Rough figures, taken from calculations and perturbed at random

Within approximate HSE06, Sc on Al's site next to Zr on Al's site in 2H-AlN is found to have a charge-conserving binding energy for Sc_Al(0) + Zr_Al(0) → Sc_Al–Zr_Al(0) of 0.14 eV. The nearest-neighbour pair of the F interstitial and the P-on-Si substitution in α-quartz SiO2 was studied in approximate HSE06 (remark: P_Si–F_i(0) is lower with its parts further apart; F_i can rearrange into a lower defect), where its binding energy of the complex formed via P_Si(+1) + F_i(-1) → P_Si–F_i(0) equals 1.36 eV. W on In's site next to interstitial O in crystalline InGaZnO4, with Ga and Zn ordered in rows was studied in approximate HSE06, where its +3/+1 thermodynamic level (from VBM) equals 1.57 eV. The P_Si-P_Si complex in SiGe, ordered as zinc blende (the real alloy is random) was studied in approximate HSE06 (remark: P_Si–P_Si(+2) can rearrange into a lower defect; P_Si–P_Si can rearrange into a lower defect; P_Si(+1) can rearrange into a lower defect), where its energy lowering upon pairing, P_Si(+1) + P_Si(+1) → P_Si–P_Si(+2) equals -0.38 eV. Within approximate HSE06, a nearest-neighbor pair of N replacing an O atom and Al substituting for Hf in HfO2 in Pca21 is found to have a -1/-2 thermodynamic level below the CBM of 3.66 eV. A complex of Au substituting for Si and Ge on the Si site in diamond cubic Si was studied in approximate HSE06, where its binding energy (positive if they attract) (between neutral defects) equals 0.14 eV. The nearest-neighbour configuration of C at a site normally held by O and the Hf-on-Al substitution in α-Al2O3 was studied in approximate HSE06, where its transition level for +2/+1 relative to the VBM equals 3.18 eV. Within approximate r2SCAN, Ni migration by the interstitial mechanism in ZrSiO4 in I41/amd (zircon-type, charge 0) is found to have a migration enthalpy (along [0 0 1]) of 0.26 eV. Within approximate HSE06, a missing yttrium atom in bixbyite Y2O3 (remark: the host may rearrange around v_Y(+2); the host may rearrange around v_Y(+1); a lower state of v_Y(+2) may be missing) is found to have a ε(+2/+1) − E_V of 0.66 eV. The +4 state of the Zr interstitial in Ga2O3 in C2/m (β-phase) was studied in approximate r2SCAN (remark: In r2SCAN a form with the displaced host atom further from the guest, or the host further rearranged, lies up to 0.2 eV below the lowest compact form), where its migration energy (along [0 1 0]) equals 1.34 eV. Substitutional Cl on the C site immediately neighbouring Ga at a site normally held by Si in 4H-SiC was studied in approximate HSE06, where its transition level above valence band (+2/+1) equals 2.23 eV. Within approximate HSE06, a F interstitial beside Zn in place of one Ga atom in wurtzite GaN (remark: Zn_Ga–F_i can rearrange into a lower defect) is found to have a location of ε(0/-1) above the valence band edge of 1.89 eV. Within approximate HSE06, the Al_Hf substitutional defect with W occupying one Hf site as its nearest neighbour in HfZrO4 in Pc (an ordered alloy) (remark: some electrons of Al_Hf–W_Hf(-5) may be the host's own; Al_Hf–W_Hf(-5) may not be converged; some electrons of W_Hf(-4) may be the host's own) is found to have a binding energy (positive if they attract) (Al_Hf(-1) + W_Hf(-4) → Al_Hf–W_Hf(-5)) of -0.01 eV. Within approximate HSE06, substitutional boron on the carbon sublattice paired with magnesium substituting for carbon in diamond is found to have a pair binding energy (B_C(-1) + Mg_C(0) → B_C–Mg_C(-1)) of 0.67 eV. Within approximate HSE06, fluorine in place of one oxygen atom next to a vacancy on the oxygen site in MgO in Fm-3m (remark: at or just beyond a band edge in HSE06) is found to have a (+1/0) level measured from the valence band maximum of 5.87 eV. A complex of a B_Si substitution and a H atom at an interstitial site in β-Si3N4 was studied in approximate HSE06, where its binding energy (positive if they attract) (Fermi level at the conduction band's bottom) equals -0.61 eV. Sc_Zn bound to a nearest-neighbour Zn vacancy in charge state -1 in ZnO in P63mc (wurtzite) was studied in approximate r2SCAN, where its migration barrier (within the (0 0 1) plane) equals 0.81 eV. A complex of the N_Ge substitutional defect and the Si_Ge substitutional defect at nearest-neighbour separation in diamond-cubic Ge in Fd-3m was studied in approximate HSE06, where its binding energy (positive if they attract) (N_Ge(-1) + Si_Ge(0) → N_Ge–Si_Ge(-1)) equals 0.52 eV. Substitutional In on the Sn site adjacent to the Nb_Sn substitutional defect in tetragonal rutile SnO2 was studied in approximate HSE06, where its binding energy when E_F lies at the conduction band's bottom equals 0.62 eV. The Y_Hf-H_i complex in hafnon, HfSiO4 was studied in approximate HSE06, where its binding energy (positive if they attract) (Y_Hf(-1) + H_i(-1) → Y_Hf–H_i(-2)) equals -0.33 eV. Within approximate r2SCAN, migration of interstitial helium in GaP in F-43m (zinc-blende, charge 0) is found to have a hopping barrier for long-range diffusion (in all three dimensions) of 0.89 eV. Cl on S's site next to a vacancy of S in bulk 2H-MoS2 was studied in approximate HSE06 (remark: Cl_S–v_S(+1) has its parts in two layers), where its thermodynamic charge transition level (+1/0) from the valence band equals -0.28 eV. Within approximate HSE06, Be on B's site next to C on B's site in h-BN in P63/mmc is found to have an energy of the 0/-1 transition above the valence band top of 4.95 eV. Within approximate r2SCAN, In_Ti–V_Ti pair in Ti in P63/mmc (hcp) is found to have a rate-limiting migration barrier (within the (0 0 1) plane) of 0.89 eV. The La_Zr-N_O pair in monoclinic ZrO2 was studied in approximate HSE06 (remark: the host may rearrange around La_Zr–N_O(+4)), where its binding energy of the complex formed via La_Zr(-1) + N_O(+5) → La_Zr–N_O(+4) equals 1.72 eV. Substitutional strontium on the lanthanum sublattice beside a N_O substitution in hexagonal La2O3 was studied in approximate HSE06, where its energy of the -1/-2 transition above the valence band top equals 2.6 eV. Within approximate r2SCAN, As migration by the interstitial mechanism in In2O3 in Ia-3 (bixbyite, charge +3) is found to have a long-range migration barrier (in all three dimensions) of 1.14 eV.